Estimates from a network trained on simulations for materials that may not exist (not calculations)

At the ML-r2SCAN+rVV10 shifted to the HSE06 gap level, Cs2Li2SnSe4 (space group C222) shows an Abbe number (ν_d) of 12.
At the ML-r2SCAN shifted to the HSE06 gap+SOC level, monoclinic Rb₆U₅O₁₅(AsO₄)₂ (space group #14) shows an Abbe number (ν_d) of 26.
At the ML-r2SCAN shifted to the HSE06 gap level, orthorhombic Li₂MgGeSe₄ (space group #31) shows an Abbe number (ν_d) of 12.
At the ML-r2SCAN shifted to the HSE06 gap level, monoclinic Rb₂BaZn₂O₄ (space group #12) shows an Abbe number (ν_d) of 23.